Estimates, from a fitted model

For each compound: ML-estimated c-axis length [Å]; ML-estimated volume per atom [Å³ per atom]; ML-estimated formation energy [eV/atom]; ML-estimated highest optical phonon frequency [cm⁻¹]
trigonal TeAs2 (#164) | 12.65, 24.9, -0.06, 216
hexagonal IrNi6Ge6 (#191) | 7.04, 13.19, -0.33, 308
hexagonal Ho0.99Tm0.01 (#194) | 6.78, 31.2, -0.08, 130
InSeBr (I41/a) | 12.34, 31.0, -0.81, 249
NdSnP (I41md) | 12.48, 25.0, -1.11, 289
hexagonal Cs2Cr6S6 (#176) | 4.658, 21.6, -0.96, 388
rhombohedral Ta5Co2C3 (#166) | 15.73, 12.46, -0.52, 667
tetragonal InSn4 (#87) | 5.02, 26.8, -0.04, 118